{"formula": "Cs2NaLaBr6", "sg": "#14", "xc": "ML-r2SCAN+U", "ΔE_f [eV atom⁻¹]": -2.14}
{"formula": "Cu6InP3", "sg": "#25", "xc": "ML-r²SCAN", "ΔE_f [eV atom⁻¹]": -0.05}